Output of a DFT surrogate for real and hypothetical materials (not simulated directly)

At the ML-r2SCAN+rVV10 level, Ba2 F2 N1 (No. 164) shows an E_coh of 4.9 eV/atom.